Estimates, from a fitted model

Table. ML-estimated formation enthalpy [eV/atom].
Sm2Mo5Pb3O19: -2.23
GdNb2: -0.02
LiSrN: -0.60
K6PO5Cl: -2.20
GePt2: -0.39
PRh (Pm-3m): -0.70
LaTl6Cr6AsO25: -1.76
Ta0.828Nb0.092As: -0.60
HfHoNaS4: -1.96
PrScN2: -1.85
RbBaCrO6: -1.91
Na3AlN2: -0.61
Co4I2O9: -1.01
Al3PS7: -0.98
K2H2N2O5: -0.89
CuPS: -0.29